triclinic TiMnMoO6 (space group No. 2); ML-r2SCAN+U+rVV10; density 4.9 g/cm³
triclinic CdSc2SnO6 (space group No. 1); ML-hybrid DFT (HSE06); birefringence 0.05
monoclinic Hg3CoRuO6 (space group No. 15), at 300 K; ML-r2SCAN+U; isochoric heat capacity 2.4 MJ/(m³ K)
Al2OsH6 (space group Fm-3m); ML-DFT (r2SCAN); minimum lattice thermal conductivity 1.5 W/(m K)
orthorhombic Sn9P2S4O6F8 (space group No. 43); ML-hybrid DFT (HSE06); birefringence 0.07
rhombohedral MgV2B6 (10-14) (space group No. 166); ML-DFT (r2SCAN); tensile surface stress averaged over directions 2.4 N/m
triclinic NaLiZn2Bi2W2O12 (space group No. 2); ML-r2SCAN+U and HSE06; strongest infrared line 590 cm-1
Zr4Nb8Ga2Sn6Pd9 (space group P-3m1); ML-r2SCAN+rVV10; Young's modulus 162 GPa
monoclinic SrHfVO5 (space group No. 15), at 300 K; ML-r2SCAN+U; median speed (heat carriers) 2.5 km/s
hexagonal PrRhSn (space group No. 189); ML-DFT (r2SCAN) (remark: 4f levels left out); estimated band gap with spin-orbit coupling 0.0 eV
rhombohedral Ba2AmSbO6 (space group No. 148); ML-DFT (r2SCAN); electron polaron mass 2.3 m_e
I5Sb8 (space group P21/c); ML-r2SCAN+rVV10; cohesive energy 2.4 eV/atom
monoclinic LiCo7Ni7Ru (space group No. 8); ML-DFT (r2SCAN); resistivity times mean free path 11 ×10⁻¹⁶ Ω m²
monoclinic GeSi11C12 (space group No. 6); ML-r2SCAN+rVV10; estimated band gap with spin-orbit coupling 2.4 eV
trigonal Bi2TeOCl2 (space group No. 156); ML-r2SCAN shifted to the HSE06 gap with spin–orbit coupling; refractive index at 589 nm (across c) 3.3
Fd-3m HfMo2(110) on F-43m TaRuSb(110); ML-r2SCAN+rVV10 with HSE06 band edges (remark: this method failed a lab check); hole barrier 0.6 eV
LaSe2 (space group P21/c), As on Se's site, in the growth that favours it most; ML-r2SCAN+rVV10 with HSE06 band edges (remark: further charges may be stable); formation energy with Fermi level at valence band top (charge +1) 1.0 eV
trigonal Fe2Ir3N (space group No. 164); ML-DFT (r2SCAN); mean sound speed 3.2 km/s
rhombohedral Hf8Zr2Cd3Fe6Ir2 (space group No. 160); ML-DFT (r2SCAN); spin polarisation of current 21 %
monoclinic HfTi2Ni9 (space group No. 13); ML-DFT (r2SCAN); interband ε2 (5 eV) 8.0
trigonal CaSc3AlGe4 (space group No. 164); ML-DFT (r2SCAN); elastic constant (C13) 38 GPa
monoclinic Bi14O20(SO4) (space group No. 8), Li substituting for Bi; ML-r2SCAN, against HSE06's band edges; defect's deepest level, from the nearer band edge 1.2 eV
orthorhombic Zr3NiPd2CuIn2 (space group No. 38); ML-DFT (r2SCAN); hydrostatic bulk modulus 140 GPa
orthorhombic CaB2Te4 (space group No. 66); ML-r2SCAN+rVV10; elastic constant (C33) 59 GPa
SrGa2Se4 (space group Cccm); ML-r2SCAN+rVV10 and r2SCAN; strongest infrared line 215 cm-1
monoclinic LiBeVCrOsF9 (space group No. 6); ML-r2SCAN+U+rVV10; distance to the next valence band of its spin 0.04 eV
CoAl(110) coating on N-ended ε-TaN-type TaN(11−21); ML-r2SCAN+rVV10 (remark: this method failed a lab check); contact angle 83 degrees
rhombohedral GaSiSe (space group No. 166), at 300 K; ML-r2SCAN+rVV10; frequency below which heat is carried (50%) 63 cm-1
tetragonal Zr2MoZn (space group No. 123); ML-DFT (r2SCAN); mean sound speed 2.5 km/s
monoclinic Ag6SnTe4AsAu6 (space group No. 8); ML-vdW-DF-cx; states at Fermi level 0.24 per eV per atom
monoclinic Nb10Al3ZnNiPd (space group No. 10); ML-DFT (r2SCAN); elastic constant (C33) 276 GPa
rhombohedral La2BeC (space group No. 166); ML-DFT (r2SCAN); cohesive energy 4.8 eV/atom